# Neural-network predictions for possibly hypothetical materials (not calculations)

We ran ML-r2SCAN+U shifted to the HSE06 gap on K<sub>2</sub>O<sub>3</sub> in Pbca, #61 and found that its Δn(λ → ∞) is 0.122. We ran ML-r²SCAN on HfScMnPt in F-43m, #216 and found that its reflectance at 450 nm is 50.7 %. We ran ML-r2SCAN+U on GdZn<sub>7</sub>Ni<sub>11</sub>AlO<sub>32</sub> in Cm, #8 and found that its energy difference from the first conduction band to the next with the same spin is 0.09 eV. When CrPt<sub>2</sub>Al<sub>4</sub> in R-3m, #166 is calculated with ML-r²SCAN, the best-axis ρλ is 13.7 ×10⁻¹⁶ Ω m². When Ni<sub>2</sub>WSe<sub>4</sub> in I-42m, #121 is calculated with ML-r2SCAN+rVV10 and r2SCAN, the largest energy harvesting figure of merit e<sub>31</sub>,f²/ε is 0.29 GPa. When Ca<sub>3</sub>Sb<sub>8</sub>Ga<sub>3</sub> in C2/m, #12 is calculated with ML-r²SCAN, the reflectance at 633 nm is 49.4 %. When Nb<sub>3</sub>AlC in Cmcm, #63 is calculated with ML-r²SCAN, the interband ε<sub>2</sub> at 0.5 eV is 53. When HfAu<sub>4</sub>C<sub>4</sub> in P-3m1, #164 is calculated with ML-revTPSS, the magnetization M is 0.000 μ_B/atom. When RaY2Si2O7F2 in P-1 is calculated with ML-HSE06, the predicted E<sub>g</sub>^dir is 6.95 eV. We ran ML-r²SCAN on RaAl(BO3)F2 in P-62c and found that its basal-plane hole effective mass is 5.4 m_0. When K<sub>4</sub>LaBiTe<sub>8</sub>Pt<sub>7</sub> in P2<sub>1</sub>/c, #14 (for T = 300 K) is calculated with ML-r2SCAN+rVV10, the phonon thermal conductivity κ<sub>ph</sub> in grains of size 100 nm is 0.53 W m-1 K-1. We ran ML-r²SCAN on TbCaBe<sub>2</sub> in Amm2, #38 and found that its cohesive energy is 3.29 eV per atom. When Zn<sub>3</sub>Ir in Pmm2, #25 is calculated with ML-r²SCAN, the C13 is 107 GPa. When Pb(111) on TiSi-ended Ti5Si3(0001) (Mn5Si3 structure) is calculated with ML-r2SCAN+rVV10, the separation between the metal and substrate slabs is 2.37 Å. We ran ML-r2SCAN+rVV10 on PdHfTe4 in P-6m2 and found that its mean imaginary part of the interband dielectric function from 800 to 2500 nm is 23.0. We ran ML-r²SCAN on BaAu2GaSc in P4/nmm and found that its volume-normalized absorption cross section of a small nanosphere in water (700–1350 nm) is 5.87 μm²/μm³. When La<sub>5</sub>Ni<sub>2</sub>O<sub>12</sub> in C2, #5 is calculated with ML-HSE06, the predicted E<sub>g</sub>^dir is 1.82 eV. We ran ML-r²SCAN on LaCuPdAs<sub>2</sub> in P2<sub>1</sub>/m, #11 and found that its bare Drude plasma energy is 3.69 eV. When Y<sub>2</sub>Ni<sub>4</sub>ZnGa<sub>3</sub> in P-4m2, #115 is calculated with ML-r²SCAN, the plasmonic figure of merit −ε′/ε″ at 633 nm is 0.52. We ran ML-r²SCAN on Cu<sub>3</sub>ZnGa<sub>3</sub> in R3m, #160 and found that its unscreened plasma energy (minimum over polarisation directions) is 7.28 eV. We ran ML-r2SCAN+rVV10 on ZrTeS in C2/m, #12 and found that its cohesive energy including spin-orbit coupling is 5.12 eV per atom. We ran ML-r2SCAN+SOC on C16H17VB5Se in P-1 and found that its electronic band gap at the r2SCAN+SOC level is 1.45 eV. We ran ML-r²SCAN on Sr2Co2Al in C2/c and found that its smallest intraband plasma frequency is 1.45 eV. We ran ML-r²SCAN on the neutral O vacancy (VO) in Si<sub>9</sub>O<sub>17</sub> in P3<sub>1</sub>, #144 (μ_O at the O-rich limit) and found that its defect formation energy (no ionic relaxation) is 6.1 eV.